Formula & Space group & Case & Functional & Remark & Result \\
\hline
NaLaMgTeO6 & P21 & - & ML-DFT-r2SCAN & - & optical dielectric constant calculated with r2SCAN 3.60 \\
Sr$_{0.7}$Ga$_{0.3}$O$_{1.15}$ on a 4H-SiC substrate & - & - & ML-r2SCAN with hybrid band edges & a learned potential made the glass; this method failed a lab check & conduction band offset (insulator relative to the semiconductor) -0.33 eV \\
trigonal CuYLi$_2$P$_2$ & P3m1 & neutral yttrium vacancy defect (Vac$_{\mathrm{Y}}$), yttrium chemical potential at its upper limit & ML-r2SCAN+rVV10 & - & formation energy 5.18 eV \\
Ir$_3$Ta in contact with Al$_2$O$_3$, with 7 interfacial O atoms per nm² & - & - & ML-DFT-r2SCAN & a learned potential made the glass & work of separation with slabs frozen at the interface geometry 2.40 J m-2 \\
tetragonal TbMg$_2$AgSe$_4$ & I-42m & - & ML-r2SCAN and r2SCAN+rVV10 & - & low-frequency dielectric constant 8.8 \\
MgS0.875Te0.125/CdS0.75Se0.25 on Zn0.875Cd0.125Se(001) & - & - & ML-HSE06 with spin–orbit coupling & this method failed a lab check & valence band discontinuity ΔE$_v$ (positive if higher in the first layer) -0.23 eV \\
a-Ge$_{16}$Si$_{54}$Te$_{14}$Se$_{16}$ (at.%) & - & - & ML-DFT-r2SCAN & a learned potential made the glass & static relative permittivity 14.0 \\
a-Ta$_{0.76}$Hf$_{0.24}$O$_{0.93}$N$_{0.97}$ & - & - & ML-r2SCAN+rVV10 & a learned potential made the glass & energy of formation from the elements -2.24 eV/atom \\
B-ended CuAl2-structured Ta$_2$B(001) covered by Rh(001) & - & - & ML-r2SCAN+rVV10 & this method failed a lab check & W$_{sep}$ 5.72 J m-2 \\
orthorhombic FeY$_2$C$_4$ & Ibam & - & ML-DFT-r2SCAN & - & bare plasma frequency ω$_{pl}$ 0.73 eV \\
langasite-type Ga$_2$Ba$_3$Ge$_4$O$_{14}$ & - & (11-21) facet & ML-DFT-r2SCAN & - & specific surface energy 1.06 J m-2 \\
triclinic Be$_6$Cu$_6$Ge$_3$H$_6$C$_{11}$O$_{18}$ & P-1 & - & ML-HSE06 with spin-orbit coupling where it matters, averaged at 300 K, over all directions & - & average hole effective mass (HSE06) 3.6 m_e \\